* SrCo4SnP2 (P4/mmm): ML-r²SCAN predicted band-gap energy (incl. SOC) 0.00 eV